Estimated by a model fitted to DFT

ML-estimated r2SCAN gives interstitial S in the -2 charge state in ZrO2 (tetragonal) a migration barrier of 1.31 eV. ML-predicted HSE06 gives a complex of substitutional nitrogen on the oxygen sublattice and antimony on the silicon site in sinoite (Si2N2O) a binding energy (positive if they attract) (between neutral defects) of 4.09 eV. ML-predicted HSE06 gives Pd migration by the interstitial mechanism in ZnO [P63mc] (wurtzite, charge +3) a hopping barrier for long-range diffusion of 0.97 eV. surrogate HSE06 predicts that the Be_Si-Sb_C pair in 3C-SiC (remark: shallow levels aren't counted) has a transition level below conduction band (+1/0) of 1.7 eV. ML-estimated HSE06 gives As at a N site paired with a vacant N site in wurtzite AlN [P63mc] (remark: shallow levels aren't counted) a E(0/-1) − E_VBM of 4.46 eV. estimated HSE06 gives P on Sn's site next to Si on Sn's site in rutile SnO2 an energy released by the reaction P_Sn(+1) + Si_Sn(+1) → P_Sn–Si_Sn(+2) of 0.46 eV. ML-estimated HSE06 predicts that a complex of a carbon atom occupying an oxygen site and a Na_Sr substitution in tetragonal SrTiO3 [I4/mcm] has a binding energy (positive if they attract) (between neutral defects) of 2.36 eV. surrogate HSE06 predicts that substitutional La on the In site and the W_In substitutional defect on neighbouring sites in zinc-blende InP (remark: shallow levels aren't counted) has a ε(+3/+2) − E_V of 0.35 eV. ML-predicted HSE06 gives a complex of a F_O substitution and a Ge_In substitution in InGaZnO4 [P2/m] (an ordered alloy) a binding energy (positive if they attract) (F_O(+1) + Ge_In(+1) → F_O–Ge_In(+2)) of -0.33 eV. estimated HSE06 predicts that a complex of Mo replacing an In atom and Ti in place of one In atom in bixbyite In2O3 has an equilibrium binding energy at mid-gap of -0.76 eV. ML-HSE06 gives S substituting for O adjacent to a single I atom replacing O in β-Ga2O3 a binding energy (positive if they attract) (between neutral defects) of 0.15 eV. surrogate HSE06 gives P occupying one Si site in the first coordination shell of a single Re atom replacing Si in α-quartz SiO2 (remark: shallow levels aren't counted) a depth of the 0/-1 level below the CBM of 1.48 eV. surrogate HSE06 gives the first-neighbour pair formed by F substituting for O and a single Fe interstitial in monoclinic HfO2 an energy gain upon F_O(+1) + Fe_i(0) → F_O–Fe_i(+1) of 0.19 eV. surrogate HSE06 predicts that gallium on the silicon site paired with a Zn_Si substitution in zinc-blende SiGe (an ordered alloy) (remark: shallow levels aren't counted) has a transition level below conduction band (0/-1) of 1 eV. ML-estimated r2SCAN gives Sc atom at an interstitial site, q = +3 in GaN (wurtzite) a migration enthalpy of 1.56 eV. ML-HSE06 predicts that tin substituting for aluminum beside silver at an aluminum site in cubic AlAs has a fixed-charge binding energy for Ag_Al(0) + Sn_Al(+1) → Ag_Al–Sn_Al(+1) of 0.12 eV.